ML-r²SCAN+D4 gives the (100) surface of La5Rh3Ga2 (I213) a work function φ of 2.79 eV.

ML-r²SCAN+rVV10 gives a Pt (111) coating on MoB2 (10−14) (rhombohedral MoB2 type) (remark: this method failed a lab check) a separation work of 4.01 J/m².

ML-r2SCAN meta-GGA gives intermetallic NbW2K3 (Cmmm, no. 65) a shear modulus of 9.1 GPa.

ML-r²SCAN+U predicts that LiSrCuO2 (lithium strontium copper oxide) (Cm, no. 8) has a shear modulus of 36.5 GPa.